{"formula": "FeTiF7", "sg": "Fm-3m, cubic", "xc": "ML-r2SCAN+U+rVV10", "magnetization [T]": 0.000}